Estimates for ideal, clean interfaces

film of tetragonal Gd2BiO2 (101) on cubic Co2FeAl (111) by ML-r2SCAN+rVV10 -> work of separation (WoS) 2.5 J m⁻²
film of orthorhombic iridium monosilicide (101) on tetragonal gold(I) iodide (001) by ML-r2SCAN+rVV10 (remark: this method failed a lab check: work of separation) -> work of separation (WoS) 0.4 J m⁻²
P63/mmc Ta2AlC(0001) on P63/mmc TaS2(0001) by ML-r2SCAN+rVV10 -> work of separation (WoS) 2.91 J m⁻²
P-6m2 ZrTe(10-10) on I-4 ZnGa2Se4(100) by ML-r2SCAN+rVV10 (remark: this method failed a lab check: work of separation) -> work of separation (WoS) 0.25 J m⁻²
film of cubic Nb3Al2C (100) on hexagonal technetium (10-11) by ML-r2SCAN+rVV10 -> work of separation (WoS) 4.93 J m⁻²
film of tetragonal thorium oxyselenide (001) on orthorhombic LaAsTe (001) by ML-r2SCAN+rVV10 -> work of separation (WoS) 0.67 J m⁻²
film of cubic molybdenum (110) on tetragonal barium tritelluride (101) by ML-r2SCAN+rVV10 (remark: this method failed a lab check: work of separation) -> work of separation (WoS) 2.39 J m⁻²
CuZn (110) coating on dimolybdenum nitride (101) (anti-anatase type) by ML-r2SCAN+rVV10 (remark: this method has passed no lab check, and failed one on pairs that react) -> interfacial cleavage energy 2.69 J m⁻²